Predictions of a model fitted to DFT for possibly hypothetical materials.

At the ML-HSE06+SOC level, an InAs/In0.25Al0.75As0.625Sb0.375 heterostructure on a (001) Cd0.125Mg0.875Se0.5Te0.5 substrate (remark: this method failed a lab check) shows a hole barrier from the first layer into the second of -0.07 eV.

At the ML-HSE06+SOC level, an In0.375Ga0.625As0.75P0.25/GaP0.1875As0.8125 heterostructure on a (001) GaAs substrate (remark: this method failed a lab check) shows a hole barrier from the first layer into the second of 0.08 eV.

According to ML-HSE06+SOC, a Ga0.4375In0.5625As/Ga0.875In0.125As heterostructure on a (001) Ge substrate (remark: this method failed a lab check) has a hole barrier from the first layer into the second of 0.16 eV.

According to ML-HSE06+SOC, an In0.1875Ga0.8125As0.25Sb0.75/In0.375Ga0.625As0.9375P0.0625 heterostructure on a (001) GaAs substrate (remark: this method failed a lab check) has a hole barrier from the first layer into the second of 0.88 eV.

At the ML-HSE06+SOC level, an In0.1875Ga0.8125As0.4375Sb0.5625/Mg0.875Cd0.125Se heterostructure on a (001) InP substrate (remark: this method failed a lab check) shows a hole barrier from the first layer into the second of 2.17 eV.

According to ML-HSE06+SOC, Al0.125Ga0.875As0.375Sb0.625/In0.5625Al0.4375P on InP(001) (remark: this method failed a lab check) has a hole barrier from the first layer into the second of 1.01 eV.

According to ML-HSE06+SOC, In0.8125Al0.1875As/InAs0.3125P0.6875 on InP(110) (remark: this method failed a lab check) has a hole barrier from the first layer into the second of 0.25 eV.

At the ML-HSE06+SOC level, an Al0.125Ga0.875P0.5Sb0.5/Ge heterostructure on a (001) Zn0.25Mg0.75S substrate (remark: this method failed a lab check) shows a hole barrier from the first layer into the second of -0.28 eV.

At the ML-HSE06+SOC level, an Al0.8125In0.1875N/Al0.875In0.125N heterostructure on a (0001) Al0.1875Ga0.8125N substrate (remark: this method failed a lab check) shows a hole barrier from the first layer into the second of 0.13 eV.

According to ML-HSE06+SOC, a Ga0.625In0.375As/Al0.75In0.25As heterostructure on a (001) InP substrate (remark: this method failed a lab check) has a hole barrier from the first layer into the second of 0.37 eV.

According to ML-HSE06+SOC, a Ge0.9375Si0.0625/Ge0.40625Si0.59375 heterostructure on a (001) GaAs substrate (remark: this method failed a lab check) has a hole barrier from the first layer into the second of 0.35 eV.

At the ML-HSE06+SOC level, an InP/AlSb0.0625As0.9375 heterostructure on a (001) InP substrate (remark: this method failed a lab check) shows a hole barrier from the first layer into the second of -0.16 eV.

According to ML-HSE06+SOC, an Al0.6875In0.3125N/Ga0.6875Al0.3125N heterostructure on a (10−10) GaN substrate (remark: this method failed a lab check) has a hole barrier from the first layer into the second of 0.09 eV.

At the ML-HSE06+SOC level, an Al0.125In0.875P/GaAs heterostructure on a (001) GaAs substrate (remark: this method failed a lab check) shows a hole barrier from the first layer into the second of -0.39 eV.

According to ML-HSE06+SOC, an Al0.625In0.375P/MgS heterostructure on a (001) Hg0.25Zn0.75Se substrate (remark: this method failed a lab check) has a hole barrier from the first layer into the second of 1.88 eV.

At the ML-HSE06+SOC level, In0.3125Al0.5625Ga0.125Sb/GaSb on GaAs0.125Sb0.875(001) (remark: this method failed a lab check) shows a hole barrier from the first layer into the second of -0.13 eV.

According to ML-HSE06+SOC, a CdTe0.0625S0.9375/InP0.75As0.25 heterostructure on a (001) GaSb substrate (remark: this method failed a lab check) has a hole barrier from the first layer into the second of -0.71 eV.

According to ML-HSE06+SOC, an InP/ZnTe0.625Se0.375 heterostructure on a (001) ZnS0.0625Te0.9375 substrate (remark: this method failed a lab check) has a hole barrier from the first layer into the second of -0.10 eV.

At the ML-HSE06+SOC level, a ZnTe0.3125Se0.6875/Ge0.90625Si0.09375 heterostructure on a (110) In0.625Ga0.375P substrate (remark: this method failed a lab check) shows a hole barrier from the first layer into the second of -1.05 eV.

At the ML-HSE06+SOC level, a GaAs/Al0.5Ga0.5As0.75Sb0.25 heterostructure on a (001) In0.25Ga0.75As substrate (remark: this method failed a lab check) shows a hole barrier from the first layer into the second of 0.04 eV.

According to ML-HSE06+SOC, an In0.8125Ga0.1875As0.4375P0.5625/In0.125Al0.5Ga0.375Sb heterostructure on a (110) GaSb substrate (remark: this method failed a lab check) has a hole barrier from the first layer into the second of -0.55 eV.

At the ML-HSE06+SOC level, a Ga0.6875Al0.3125As0.375Sb0.625/InSb heterostructure on a (001) InSb substrate (remark: this method failed a lab check) shows a hole barrier from the first layer into the second of 0.12 eV.

At the ML-HSE06+SOC level, a Si/Al0.4375Ga0.5625As0.1875P0.8125 heterostructure on a (001) Si0.5Ge0.5 substrate (remark: this method failed a lab check) shows a hole barrier from the first layer into the second of 0.32 eV.

At the ML-HSE06+SOC level, an In0.625Ga0.375As0.875P0.125/Ga0.125In0.875P heterostructure on a (001) InP substrate (remark: this method failed a lab check) shows a hole barrier from the first layer into the second of 0.37 eV.

At the ML-HSE06+SOC level, an In0.5Ga0.5As0.0625Sb0.9375/In0.625Ga0.375As0.75Sb0.25 heterostructure on a (001) GaSb substrate (remark: this method failed a lab check) shows a hole barrier from the first layer into the second of 0.44 eV.

At the ML-HSE06+SOC level, a GaP/GaP0.625As0.375 heterostructure on a (001) GaAs substrate (remark: this method failed a lab check) shows a hole barrier from the first layer into the second of -0.11 eV.

According to ML-HSE06+SOC, an InAs/InP0.9375As0.0625 heterostructure on a (001) InP substrate (remark: this method failed a lab check) has a hole barrier from the first layer into the second of 0.54 eV.

At the ML-HSE06+SOC level, AlAs0.8125Sb0.1875/AlAs0.75P0.25 on Al0.25Ga0.75As(001) (remark: this method failed a lab check) shows a hole barrier from the first layer into the second of 0.50 eV.

At the ML-HSE06+SOC level, an AlP0.5As0.5/Ge0.34375Si0.65625 heterostructure on a (001) Si substrate (remark: this method failed a lab check) shows a hole barrier from the first layer into the second of -0.76 eV.

At the ML-HSE06+SOC level, a Mg0.8125Cd0.1875Te/InAs heterostructure on a (110) InAs0.9375Sb0.0625 substrate (remark: this method failed a lab check) shows a hole barrier from the first layer into the second of -0.48 eV.

According to ML-HSE06+SOC, an In0.375Ga0.625P0.25Sb0.75/Al0.25In0.75P heterostructure on a (001) GaSb substrate (remark: this method failed a lab check) has a hole barrier from the first layer into the second of 0.73 eV.

At the ML-HSE06+SOC level, an InP0.125As0.875/Ga0.9375In0.0625As heterostructure on a (001) InP substrate (remark: this method failed a lab check) shows a hole barrier from the first layer into the second of -0.06 eV.